Estimates for ideal, clean interfaces

Q: What does ML-estimated r2SCAN+rVV10 give for hexagonal Ru2B3(10-10)/cubic RuAl(110)?
A: The work of separation per unit area is 4.97 J m-2.

Q: What does ML-estimated r2SCAN+rVV10 give for hexagonal ZrB2(0001)/cubic ZrO2(111) (remark: this method failed a lab check: work of separation)?
A: The work of separation per unit area is 2.26 J m-2.

Q: What does ML-estimated r2SCAN+rVV10 give for P42/mnm TiO2(100) on F-43m LuNiSb(110)?
A: The work of separation per unit area is 1.59 J m-2.

Task: estimate the ML-estimated r2SCAN+rVV10 result for Fm-3m Co2MnGe(100) on I4/mmm Sr2TiO4(001) (remark: this method failed a lab check: work of separation).
Answer: work of separation per unit area 1.98 J m-2

Q: What does ML-estimated r2SCAN+rVV10 give for hexagonal ZrB2(0001)/tetragonal CuAl2(110)?
A: The work of separation per unit area is 3.71 J m-2.

Q: What does ML-estimated r2SCAN+rVV10 give for F-43m InP(110) on R-3m KPrS2(10-14)?
A: The work of separation per unit area is 0.57 J m-2.

Q: What does ML-estimated r2SCAN+rVV10 give for P-31m Ta2N(10-10) on C2/c LaNbO4(110) (remark: this method failed a lab check: work of separation)?
A: The work of separation per unit area is 1.69 J m-2.

Q: What does ML-estimated r2SCAN+rVV10 give for rock-salt KI(100)/monoclinic TaON(100)?
A: The work of separation per unit area is 0.61 J m-2.

Q: What does ML-estimated r2SCAN+rVV10 give for C15 ZrW2(111)/1T-PtTe2(0001)?
A: The work of separation per unit area is 2.61 J m-2.

Task: estimate the ML-estimated r2SCAN+rVV10 result for orthorhombic BaI2(100)/scheelite-type CaZnF4(001).
Answer: work of separation per unit area 0.41 J m-2

Task: estimate the ML-estimated r2SCAN+rVV10 result for hexagonal SrPd5(0001)/rock-salt LaBi(100).
Answer: work of separation per unit area 2.46 J m-2

Task: estimate the ML-estimated r2SCAN+rVV10 result for P-3m1 Ta2C(0001) on P4/mmm TaRu(110).
Answer: work of separation per unit area 5.63 J m-2